Estimated by a model fitted to DFT

At the estimated HSE06 level, Se at a site normally held by S immediately neighbouring the Hf-on-Mo substitution in 2H-MoS2 (P63/mmc) (remark: shallow levels aren't counted) shows a 0/-1 charge-state transition energy above the VBM of 0.19 eV.